Calculated results with some random noise added

approximate DFT-HSE06 predicts that N on O's site next to S on O's site in alpha-quartz SiO2 in P3221 (remark: the host may rearrange around N_O–S_O(+2)) has a binding energy of the complex (positive if bound) for N_{O}⁺ + S_{O}⁺ -> (N_{O}-S_{O})²⁺ of 1.3 eV.
approximate DFT-HSE06 predicts that the Mn–F complex (Mn_{Ga}–F_{N}) in GaN has a binding energy of the complex (positive if bound) for F_{N}⁰ + Mn_{Ga}⁻ -> (F_{N}-Mn_{Ga})⁻ of 0.87 eV.
approximate DFT-HSE06 predicts that the H–C complex (H_{i}–C_{O}) in HfZrO4 in Pc (an ordered alloy) has a binding energy of the complex (positive if bound) for neutral defects of 3.58 eV.
approximate DFT-HSE06 gives the Ca–Ba complex (Ca_{Hf}–Ba_{Hf}) in baddeleyite-type HfO2 (remark: the host may rearrange around Ba_Hf–Ca_Hf(-2); the host may rearrange around Ba_Hf(0)) a binding energy of the complex (positive if bound) for Ba_{Hf}⁰ + Ca_{Hf}²⁻ -> (Ba_{Hf}-Ca_{Hf})²⁻ of 0.66 eV.
approximate DFT-HSE06 predicts that the Ge–Ga complex (Ge_{Al}–Ga_{Al}) in AlN has a binding energy of the complex (positive if bound) for neutral defects of -0.3 eV.
approximate DFT-HSE06 predicts that a vacancy of In next to interstitial F in bixbyite In2O3 in Ia-3 (remark: v_In–F_i(0) can rearrange into a lower defect; the host may rearrange around v_In–F_i(0); v_In–F_i can rearrange into a lower defect; F_i can rearrange into a lower defect) has a binding energy of the complex (positive if bound) for neutral defects of 1.15 eV.
approximate DFT-HSE06 predicts that the W–F complex (W_{Mo}–F_{S}) in molybdenite (MoS2) in P6_3/mmc has a binding energy of the complex (positive if bound) for Fermi energy at the conduction band edge of 0.01 eV.
approximate DFT-HSE06 predicts that the H–Mg complex (H_{i}–Mg_{Ga}) in GaAs has a binding energy of the complex (positive if bound) for Fermi energy at the conduction band edge of -0.04 eV.
approximate DFT-HSE06 predicts that the Zr–Si complex (Zr_{Al}–Si_{Al}) in alpha-Al2O3 in R-3c has a binding energy of the complex (positive if bound) for Fermi energy at mid-gap of -0.28 eV.
approximate DFT-HSE06 gives the O–B complex (O_{C}–B_{C}) in 4H-SiC in P6_3mc a binding energy of the complex (positive if bound) for B_{C}⁻ + O_{C}⁰ -> (B_{C}-O_{C})⁻ of 0.43 eV.
approximate DFT-HSE06 gives the F–Hf complex (F_{i}–Hf_{Zr}) in baddeleyite (ZrO2) (remark: Hf_Zr–F_i can rearrange into a lower defect; F_i can rearrange into a lower defect) a binding energy of the complex (positive if bound) for Hf_{Zr}⁰ + F_{i}⁻ -> (Hf_{Zr}-F_{i})⁻ of 0.52 eV.
approximate DFT-HSE06 gives the Pt–In complex (Pt_{Si}–In_{Si}) in Si a binding energy of the complex (positive if bound) for Fermi energy at the valence band edge of 1.17 eV.
approximate DFT-HSE06 gives F on O's site next to F on O's site in α-quartz GeO2 in P3121 a binding energy of the complex (positive if bound) for F_{O}⁻ + F_{O}⁺ -> (F_{O}-F_{O})⁰ of 1.51 eV.
approximate DFT-HSE06 gives the N–La complex (N_{O}–La_{Zr}) in zircon (ZrSiO4) a binding energy of the complex (positive if bound) for neutral defects of 1.82 eV.
approximate DFT-HSE06 gives the Sn–Si complex (Sn_{Ga}–Si_{Ga}) in β-Ga2O3 in C2/m a binding energy of the complex (positive if bound) for Si_{Ga}⁺ + Sn_{Ga}⁺ -> (Si_{Ga}-Sn_{Ga})²⁺ of 0.22 eV.